Surrogate-model predictions

Formula, Functional, Remark, Work of separation [J/m²]
Fm-3m Rh2P(110) on Cc Cu2GeSe3(010), ML-predicted r2SCAN+rVV10, this method failed a lab check: work of separation, 1.9
Fd-3m NdPt2(110) on Cmce BaB2Se6(001), ML-predicted r2SCAN+rVV10, this method failed a lab check: work of separation, 1.5
hexagonal Ti(0001) deposited on trigonal CaZn2P2(10-11), ML-predicted r2SCAN+rVV10, this method failed a lab check: work of separation, 2.3
α-Pt2Si(100) deposited on cubic RuSi(110), ML-predicted r2SCAN+rVV10, this method failed a lab check: work of separation, 3.2
SiC(111)B [F-43m] deposited on cubic PrN(100), ML-predicted r2SCAN+rVV10, -, 2.4
γ′-Cu3Al(100) deposited on hexagonal PbI2(0001) [4H polytype], ML-predicted r2SCAN+rVV10, this method failed a lab check: work of separation, 0.3
orthorhombic AuSn4(010) deposited on tetragonal MgF2(100), ML-predicted r2SCAN+rVV10, this method failed a lab check: work of separation, 0.3
MAX-phase Ti2AlN(0001) deposited on orthorhombic TlI(010), ML-predicted r2SCAN+rVV10, this method failed a lab check: work of separation, 1.3
rock-salt ThSe(100) deposited on fcc Pt(111), ML-predicted r2SCAN+rVV10, -, 3.9
cubic CdTe(110) deposited on trigonal La2O3(01-11), ML-predicted r2SCAN+rVV10, -, 0.4
P-3m1 Er2O2Se(01-11) on F-43m GaN(110), ML-predicted r2SCAN+rVV10, -, 1
perovskite YScO3(001) deposited on orthorhombic InS(100), ML-predicted r2SCAN+rVV10, -, 1.1